Learned estimates of DFT results for possibly hypothetical materials (not first-principles results):

ML-DFT (r2SCAN) gives the Os/GaSb(110) contact an interface energy per unit area of 1.64 J/m^2. ML-DFT (r2SCAN) predicts that the Pt2Ga3/AlGaN2(000-1) contact has an interface energy per unit area of 1.79 J/m^2. ML-DFT (r2SCAN) predicts that the Nb5Si3/AlAs(001) contact has an interface energy per unit area of 1.39 J/m^2. ML-DFT (r2SCAN) gives the ScCu/GaSb(100) contact an interface energy per unit area of -0.49 J/m^2. ML-DFT (r2SCAN) gives Ni3Sn4 on AlP(110) an interface energy per unit area of 1.09 J/m^2. ML-DFT (r2SCAN) predicts that RhPb on Si(110) has an interface energy per unit area of -0.71 J/m^2. ML-DFT (r2SCAN) gives the Fe3Si/Si(100) contact, with Ag segregation an interface energy per unit area of 2.03 J/m^2. ML-DFT (r2SCAN) gives ScIr on c-BN(001) an interface energy per unit area of 3.01 J/m^2. ML-DFT (r2SCAN) predicts that the TaSn2/diamond(100) contact has an interface energy per unit area of 4.25 J/m^2. ML-DFT (r2SCAN) gives HfGe2 on N-terminated diamond(110) an interface energy per unit area of 4.39 J/m^2. ML-DFT (r2SCAN) predicts that the LaSn3/InAlP2(110) contact has an interface energy per unit area of 0.21 J/m^2. ML-DFT (r2SCAN) gives the Ti3Ir/4H-SiC(000-1) contact an interface energy per unit area of 0.85 J/m^2. ML-DFT (r2SCAN) predicts that the VB2/AlN(000-1) contact has an interface energy per unit area of 2.58 J/m^2. ML-DFT (r2SCAN) predicts that the TiSi2/InP(100) contact has an interface energy per unit area of 0.79 J/m^2. ML-DFT (r2SCAN) gives the Ru/ZnS(001) contact an interface energy per unit area of 1.89 J/m^2. ML-DFT (r2SCAN) gives the V3Sb/AlGaN2(0001) contact an interface energy per unit area of 0.92 J/m^2. ML-DFT (r2SCAN) predicts that the La2Sb/diamond(110) contact has an interface energy per unit area of 3.61 J/m^2. ML-DFT (r2SCAN) gives the Sc2Pt/c-BN(001) contact an interface energy per unit area of 2.05 J/m^2. ML-DFT (r2SCAN) gives the Y2C/GaAs(100) contact an interface energy per unit area of -1.88 J/m^2. ML-DFT (r2SCAN) gives RhGa on ZnO(000-1) an interface energy per unit area of 1.43 J/m^2. ML-DFT (r2SCAN) predicts that Ni2In on ZnS(001) has an interface energy per unit area of 0.45 J/m^2. ML-DFT (r2SCAN) gives the Y5Ge3/In2AsP(110) contact an interface energy per unit area of -1.14 J/m^2. ML-DFT (r2SCAN) gives the Ti3Pt5/Ge(110) contact an interface energy per unit area of 0.72 J/m^2. ML-DFT (r2SCAN) predicts that VPd3 on GaN(000-1) has an interface energy per unit area of 1.28 J/m^2. ML-DFT (r2SCAN) gives the RuZn3/AlGaN2(0001) contact an interface energy per unit area of 1.31 J/m^2. ML-DFT (r2SCAN) predicts that the Sn/CdSe(0001) contact has an interface energy per unit area of 0.22 J/m^2. ML-DFT (r2SCAN) gives the PdIn/AlN(10-10) contact an interface energy per unit area of 2.17 J/m^2. ML-DFT (r2SCAN) predicts that ScPd2Ga on InAlAs2(110) has an interface energy per unit area of 0.39 J/m^2. ML-DFT (r2SCAN) predicts that the Pt2Sn3/Ge(110) contact has an interface energy per unit area of 0.65 J/m^2. ML-DFT (r2SCAN) predicts that the Hf2Ga3/AlAs(001) contact has an interface energy per unit area of 0.84 J/m^2. ML-DFT (r2SCAN) gives the Pd5B2/CdZnTe2(110) contact an interface energy per unit area of 0.61 J/m^2. ML-DFT (r2SCAN) gives the VPt3/CdZnTe2(001) contact an interface energy per unit area of 0.85 J/m^2.